Machine-learning estimates, not calculations

At the surrogate r²SCAN+rVV10 level, Ag2GeS3(100) covered by NdGa2(0001) (remark: this method failed a lab check: work of separation) shows a work of separation of 2.61 J/m². According to surrogate r²SCAN+rVV10, Cu(100) covered by ZrNi3(0001) has a work of separation of 3.64 J/m². According to surrogate r²SCAN+rVV10, Ge2ON2(110) covered by Ta5Si3(101) (remark: this method failed a lab check: work of separation) has a work of separation of 3.44 J/m². According to surrogate r²SCAN+rVV10, SrMg2As2(0001) covered by Ni3P(110) (remark: this method failed a lab check: work of separation) has a work of separation of 1.32 J/m².